Estimated by a model fitted to DFT

3C-CSi, complex formed by a Ru-on-Si substitution and the Si vacancy by ML-predicted HSE06 → pairing energy (Ru_Si•• + V_Si× → (Ru_Si–V_Si)••, positive means attraction) 0.33 eV
hexagonal La2O3 (space group P-3m1), Ga on La's site next to interstitial Mn by ML-HSE06 → pairing energy (neutral defects, positive means attraction) 0.82 eV
θ-Al₂O₃, complex formed by a Te-on-O substitution and an interstitial Fe atom by ML-HSE06 → pairing energy (neutral defects, positive means attraction) 0.46 eV
baddeleyite-type HfO₂, complex formed by a C-on-Hf substitution and a Lu-on-Hf substitution by ML-estimated HSE06 → pairing energy (Fermi level at the host's own trapped hole's level, positive means attraction) 0.77 eV
bixbyite In₂O₃, complex formed by a Zn-on-In substitution and an interstitial N atom by ML-estimated HSE06 → pairing energy (Zn_In× + Nᵢ•• → (Zn_In–Nᵢ)••, positive means attraction) 1.87 eV
zinc-blende GaSb (space group F-43m), complex formed by an Ag-on-Ga substitution and an interstitial Cu atom by ML-estimated HSE06 → pairing energy (Ag_Ga′ + Cuᵢ• → (Ag_Ga–Cuᵢ)×, positive means attraction) 0.46 eV
β-N₄Si₃, complex formed by a B-on-Si substitution and a Re-on-Si substitution by surrogate HSE06 → pairing energy (B_Si′ + Re_Si′ → (B_Si–Re_Si)′′, positive means attraction) -0.19 eV
diamond-cubic Ge (space group Fd-3m), Ga on Ge's site next to interstitial Cu by ML-estimated HSE06 → pairing energy (Ga_Ge′ + Cuᵢ• → (Ga_Ge–Cuᵢ)×, positive means attraction) 0.41 eV